| formula | symmetry | theory | predicted band gap [eV] |
|---|---|---|---|
| IrNiF6 | R-3 | ML-hybrid DFT (HSE06) | 2.1 |
| Li2Zr2Rh2TlBi | I-42d | ML-hybrid DFT (HSE06) | 1.3 |
| ZrGdNa5SiS8 | Cmce | ML-hybrid DFT (HSE06) | 2.9 |
| GaCdBaS3 | Im-3m | ML-hybrid DFT (HSE06) | 0.0 |
| CdKB3O6 | C222_1 | ML-hybrid DFT (HSE06) | 5.3 |
| IrCuSr2F10 | R-3 | ML-hybrid DFT (HSE06) | 2.1 |
| Sr7Hf2Nb7Si2Ru8 | Imma | ML-hybrid DFT (HSE06) | 0.0 |
| Ag2As4O11 | C2/m | ML-DD-RSH-CAM with spin-orbit coupling | 3.9 |